Machine-learning estimates for possibly hypothetical materials (not calculations):

Formula & Space group & Case & Method & E$_{vac}$ − E$_{VBM}$ [eV] \\
\hline
K$_{2}$UTcO$_{6}$ & #225 & (211) facet, from the bulk band edges & ML-r²SCAN & 4.65 \\
Al$_{2}$ZnSnO$_{6}$ & #6 & (010) facet, from the bulk band edges & ML-r²SCAN & 7.53 \\
GdNb3O9 & Cmcm & (100) surface, from the bulk band edges & ML-r²SCAN & 6.89 \\
Na(SeO$_{3}$)F & #11 & (100) facet, from the bulk band edges & ML-HSE & 8.99 \\
strontium yttrium oxide & #227 & (111) facet, from the bulk band edges & ML-r²SCAN & 2.80 \\
Mg$_{2}$GaFeW$_{2}$O$_{11}$ & #13 & (011) facet, from the bulk band edges & ML-HSE & 7.66 \\
sodium disilicate & #4 & (201) facet, from the bulk band edges & ML-r²SCAN & 6.73 \\
Tl$_{3}$Co(OH)$_{12}$ & #148 & (11$\bar{2}$0) facet, from the bulk band edges & ML-r²SCAN & 6.44 \\
sodamide & #11 & (001) facet, from the bulk band edges & ML-r2SCAN+rVV10 & 4.42 \\
Ba$_{6}$Au$_{2}$N$_{3}$Cl$_{3}$F$_{8}$ & #166 & (0001) facet, from the bulk band edges & ML-HSE & 5.61 \\
NaLiCaI$_{4}$ & #91 & (110) facet, from the bulk band edges & ML-HSE & 7.05 \\
AgHgAlTe3 & Cm & (010) surface, from the bulk band edges & ML-r2SCAN+rVV10 & 4.97 \\
CdSi$_{2}$O$_{4}$ & #14 & (100) facet, from the bulk band edges & ML-HSE & 6.43 \\
Li$_{2}$Cu$_{2}$O$_{3}$ & #71 & (011) facet, from the bulk band edges & ML-HSE & 4.65 \\
lutetium orthovanadate & #148 & (10$\bar{1}$4) facet, from the bulk band edges & ML-HSE & 8.74 \\
Hg$_{2}$Mg$_{2}$ZnSe$_{5}$ & #2 & ($\bar{1}$13) facet, from the bulk band edges & ML-r2SCAN+rVV10 & 5.93 \\
TiHf7O16 & Immm & (100) surface, from the bulk band edges & ML-HSE & 7.59 \\
B2OS2 & C2/m & (100) surface, from the bulk band edges & ML-r2SCAN+rVV10 & 6.41 \\
Sc$_{3}$SbO$_{7}$ & #63 & (010) facet, from the bulk band edges & ML-HSE & 7.62 \\
copper titanate & #161 & (11$\bar{2}$0) facet, from the bulk band edges & ML-HSE & 7.62 \\
aluminium arsenate & #63 & (110) facet, from the bulk band edges & ML-HSE & 10.56 \\
Cs2LiCr3F12 & R-3m & (01-12) surface, from the bulk band edges & ML-HSE & 7.66 \\
bismuth scandate & #62 & (010) facet, from the bulk band edges & ML-r2SCAN+U & 5.03 \\
Ac$_{2}$CoHfO$_{6}$ & #14 & (10$\bar{2}$) facet, from the bulk band edges & ML-HSE & 5.12 \\